Estimates from a network trained on simulations for possibly hypothetical materials

Crystal & Symmetry & Theory & Elastic constant (C44) [GPa] \\
\hline
triclinic Ag$_2$B$_{18}$C$_{23}$N$_{12}$ & P1 & ML-r2SCAN+rVV10 & 10.2 \\